Estimates, from a fitted model

Columns: ML-estimated elastic constant C33 [GPa]; ML-estimated polycrystalline shear modulus [GPa]
YFe2Ge2C: 229 71
CoIrF6: 86 22
As2GeMo5: 365 100
Co0.9Mg0.1F2: 181 39
Tb3V3PbO14: 261 46
Ge3I3N7Zn6: 146 43
Nb0.832B1.7Co0.3: 539 200
Ba0.5K0.5O2: 69 15
SiO (silicon(II) oxide) [P6_3/mmc, #194]: 67 35